Machine-learning estimates for known or invented materials (not simulated directly):

ML-r2SCAN run on orthorhombic At2PdPbAu2O8 (space group No. 26) finished: shear modulus of elasticity = 28.5 GPa